Learned estimates of DFT results for possibly hypothetical materials (not first-principles results):

[ML-HSE] YAg2AsSe4 [P2/m]: estimated band gap Eg = 0.39 eV
[ML-HSE] Rb2NpSnTe4 (rubidium neptunium tin telluride) [P21]: estimated band gap Eg = 0.74 eV
[ML-HSE] Ba2MgC6O6N6 [R-3]: estimated band gap Eg = 5.89 eV
[ML-HSE] La4Ge4Te11 [Pnnm]: estimated band gap Eg = 0.81 eV
[ML-HSE] Na3YLuI9 (sodium yttrium lutetium iodide) [C2]: estimated band gap Eg = 4.15 eV
[ML-HSE] GeS3 [P21/m]: estimated band gap Eg = 0.82 eV
[ML-HSE] C18H20N2 [P21/c]: estimated band gap Eg = 3.89 eV
[ML-HSE] GeSb2O7 [P21212]: estimated band gap Eg = 2.76 eV
[ML-HSE] TlScCr2O8 [P-3m1]: estimated band gap Eg = 3.63 eV
[ML-HSE] CoV2Se4 (cobalt vanadium selenide) [C2/m]: estimated band gap Eg = 0.83 eV
[ML-HSE] LaMg5Sb9Se9S11 [Cm]: estimated band gap Eg = 1.77 eV
[ML-HSE] ordered Sc5Te3Rh3Br1.5Cl9.5 [Pmm2]: estimated band gap Eg = 0.65 eV
[ML-HSE] C10H8Br2N2Al [C2/c]: estimated band gap Eg = 2.84 eV
[ML-HSE] MoRuGe2 (molybdenum ruthenium germanide) [P42/mnm]: estimated band gap Eg = 0.00 eV
[ML-HSE06+D3] BiCl3 (bismuth chloride) [R-3]: estimated band gap Eg = 4.36 eV
[ML-HSE] La2Sc4SnO4 [P4/mmm]: estimated band gap Eg = 0.00 eV
[ML-HSE] YV3O9 (yttrium vanadium oxide) [P21/m]: estimated band gap Eg = 4.04 eV
[ML-HSE] NaLi2ErI6 (sodium lithium erbium iodide) [P-1] (remark: 4f levels left out): estimated band gap Eg = 4.16 eV
[ML-HSE] Ag2CuSbW4 [I-42m]: estimated band gap Eg = 0.00 eV
[ML-HSE] Al8TaO4(AsO4)7 [C2]: estimated band gap Eg = 6.02 eV
[ML-HSE] CaHg2Cl6 (calcium mercury chloride) [P42/mnm]: estimated band gap Eg = 3.19 eV
[ML-GW (G0W0@r2SCAN)] Li3Ge3N5 [Cm]: estimated band gap Eg = 4.17 eV
[ML-HSE] Ni8In3GaCrTe8 [P63/mmc]: estimated band gap Eg = 0.00 eV
[ML-HSE] HfSH2 [I-4]: estimated band gap Eg = 1.05 eV
[ML-HSE] Li3Ga9O2S13 [P-6]: estimated band gap Eg = 2.90 eV
[ML-HSE] intermetallic NiIr2 [Immm]: estimated band gap Eg = 0.00 eV
[ML-HSE] LiFeMn4S8 [F-43m]: estimated band gap Eg = 0.00 eV
[ML-HSE] ZnSnO3 [P-1]: estimated band gap Eg = 3.00 eV
[ML-HSE] Cs2UCl5F [Cm]: estimated band gap Eg = 3.47 eV
[ML-HSE] FrBaTaS4 (francium barium tantalum sulfide) [P21/m]: estimated band gap Eg = 3.59 eV
[ML-HSE] Sc7Pt2Se2 (scandium platinum selenide) [C2/m]: estimated band gap Eg = 0.00 eV
[ML-HSE] MgW(SeO4)2 [I-4m2]: estimated band gap Eg = 4.30 eV